ML estimates for materials that may not exist (not first-principles results)

BaSrCoN2 (C2/m) was studied in ML-r2SCAN and HSE06, where its optical permittivity ε_opt equals 6.42.
tetragonal Ti₂Pt₅SiS₂ (P4/mbm) was studied in ML-r²SCAN, where its plasma frequency equals 2.78 eV.
the interface of In₀.₆₈₇₅Ga₀.₃₁₂₅As₀.₃₁₂₅P₀.₆₈₇₅ with HgZnSe (6.25% Hg), pseudomorphic on GaAs(001) was studied in ML-HSE06+SOC (remark: this method failed a lab check), where its valence-band offset (In₀.₆₈₇₅Ga₀.₃₁₂₅As₀.₃₁₂₅P₀.₆₈₇₅ minus Hg₀.₀₆₂₅Zn₀.₉₃₇₅Se) equals 0.61 eV.
the MoSi₂(110)–ML MoSSe (Se side down) interface was studied in ML-r2SCAN+rVV10, where its work of separation without relaxation equals 0.77 J m⁻².
Within an ML model of a learned potential, amorphous GaSe (atomic ratio Ga:Se = 33:67) is found to have a ρ_mass of 4.46 g/cm^3.
Within ML-r²SCAN, monoclinic BiRhO₃ (C2/m) (remark: without LO-TO splitting) is found to have a maximum zone-center phonon frequency (no LO-TO splitting) of 616 cm^-1.
amorphous Sn0.7In0.3O1.85 on GaN was studied in ML-r2SCAN with hybrid band edges (remark: a learned potential made the glass; this method failed a lab check), where its ΔEc (barrier for electrons) equals -1.28 eV.
Within ML-r2SCAN+U, CsV(SO4)2 (P-3) is found to have a hole eff. mass of 9.0 m_0.
Within ML-HSE06, a Sb substitutional on O (SbO) in monoclinic beryllium metaphosphate (BeP₂O₆) (C2/m) (remark: further charges may be stable) is found to have an acceptor ionization energy (-/0) of 4.85 eV.
A pair of Ni_Al and Al_Ni antisite defects in trigonal NiCuAl (P3̄m1) (charge: 0) was studied in ML-r²SCAN, where its close anti-site pair energy equals 1.21 eV.
the V₂O₅(001)/ZnTe(110) interface was studied in ML-r2SCAN+rVV10 with HSE06 band edges, where its valence-band offset (V₂O₅ minus ZnTe) equals -2.62 eV.
Within ML-r2SCAN+U, monoclinic Ag₂ZnCaF₆ (P2/m) is found to have a hole eff. mass of 9.5 m_0.
Within ML-r2SCAN+rVV10 with HSE06 band edges, Hf₂Te(001) deposited on BP(110) (remark: this method failed a lab check) is found to have an n-SBH of 1.16 eV.
Within an ML model of the study of adsorption in HSE06 (starting from r2SCAN's structures), orthorhombic Nb₃Ir₅(001) (Amm2) is found to have an energy of adsorption of OH from the Heyd–Scuseria–Ernzerhof (HSE06) functional of -0.85 eV.
amorphous N63Cr25Si12 was studied in ML-r²SCAN (remark: a learned potential made the glass), where its formation energy E_f equals -0.42 eV per atom.
Within ML-r2SCAN+rVV10, the Zr(101̄0)–ML MoSSe (S side down) interface is found to have a work of separation without relaxation of 3.75 J m⁻².
the NaBr(100)/MgTiO₃(011̄2) interface, fit 2 was studied in ML-r2SCAN+rVV10 with HSE06 band edges, where its valence-band offset (NaBr minus MgTiO₃) equals 0.47 eV.
Within ML-r2SCAN with HSE06 band edges, a Co substitutional on Ag (CoAg) in kesterite-type Ag₂ZnGeSe₄ (under the most favorable growth conditions for the defect) (remark: further charges may be stable) is found to have a defect formation energy at mid-gap of 0.47 eV.
Within ML-r²SCAN, tetragonal Ni₈PtAl(130) (P4/m) is found to have a r2SCAN-calculated oxygen adsorption energy ΔE_O of -0.39 eV.
cubic HfCuAuZn (F4̄3m) was studied in ML-r²SCAN, where its bulk modulus B0 equals 152 GPa.
A Cr substitutional on Mo (CrMo) in orthorhombic Na₂Li₄MoN₄ (Imm2) was studied in ML-r2SCAN with HSE06 band edges (remark: further charges may be stable), where its transition level ε(0/+) measured from the VBM equals 0.76 eV.
monoclinic CaNiRuC₂ (C2/c) was studied in ML-r²SCAN, where its bulk modulus B0 equals 149 GPa.
Within ML-r²SCAN, cubic Cu₃Pt₂Al₁₈ (Fd3̄m) (remark: without LO-TO splitting) is found to have a maximum zone-center phonon frequency (no LO-TO splitting) of 413 cm^-1.
Within ML-r²SCAN, amorphous Si–Y–Sc–O–N (31.3 at.% Si, 4 at.% Y, 1.1 at.% Sc, 50.2 at.% O and 13.4 at.% N) (remark: a learned potential made the glass) is found to have an energy of formation of -2.56 eV per atom.